Estimated by a model fitted to DFT

GeO2 [P42/mnm], migration of interstitial iodine, rutile, charge +3 by ML-estimated r2SCAN → migration barrier 1.78 eV